Machine-learning estimates, not calculations

Crystal; Symmetry; Case; Theory; Remark; Result
aluminum nitride (AlN); -; Li-B pair (Liᵢ–B_Al); ML-predicted HSE; shallow levels aren't counted; transition level above valence band (+2/+1) 0.05 eV
tetragonal SrTiO3; I4/mcm; Li on Ti's site next to interstitial Fe; ML-predicted HSE; shallow levels aren't counted; transition level above valence band (-1/-2) 1.91 eV
alpha-quartz SiO2; P3221; Ba on Si's site next to interstitial C; estimated HSE; shallow levels aren't counted; transition level above valence band (-1/-2) 6.03 eV
monoclinic HfO2; P21/c; As on O's site next to Ti on Hf's site; surrogate HSE; shallow levels aren't counted; transition level above valence band (-2/-3) 5.67 eV
alpha-Al2O3; R-3c; C on O's site next to interstitial Co; ML-HSE; shallow levels aren't counted; transition level above valence band (+5/+4) 1.22 eV
gallium nitride (GaN); -; Si-Mn pair (Si_N–Mn_Ga); ML-HSE; shallow levels aren't counted; transition level above valence band (-1/-2) 3.03 eV
2H-WSe2; P63/mmc; Na on W's site next to Nb on W's site; estimated HSE; shallow levels aren't counted; transition level above valence band (-2/-3) 1.22 eV
BN; F-43m; As on N's site next to interstitial Ni; surrogate HSE; shallow levels aren't counted; transition level above valence band (0/-1) 5.2 eV
sinoite (disilicon dinitride oxide); -; vacancy-Ca pair (V_N–Ca_Si); ML-estimated HSE; shallow levels aren't counted; transition level above valence band (+1/0) 1.53 eV
rutile germanium dioxide; P4₂/mnm, no. 136; Sr-C pair (Sr_Ge–C_O); ML-estimated HSE; shallow levels aren't counted; transition level above valence band (+4/+2) 1.52 eV
gallium phosphide (GaP); -; vanadium interstitial paired with the vanadium interstitial; ML-estimated HSE; shallow levels aren't counted; transition level above valence band (+2/+1) 1.13 eV
4H-silicon carbide; -; Cd-B pair (Cd_C–B_C); estimated HSE; shallow levels aren't counted; transition level above valence band (+1/0) 0.95 eV